Y<sub>2</sub>SrS<sub>4</sub> (Cmcm), F<sub>S</sub>
functional: ML-r²SCAN+rVV10 with HSE06 band edges
remark: further charges may be stable
E(0/-1) - E<sub>VBM</sub>: 2.68 eV

CsSn<sub>2</sub>P<sub>3</sub>O<sub>12</sub> (R-3), Al<sub>Sn</sub>
functional: ML-r²SCAN with HSE06 band edges
remark: further charges may be stable
E(0/-1) - E<sub>VBM</sub>: 1.87 eV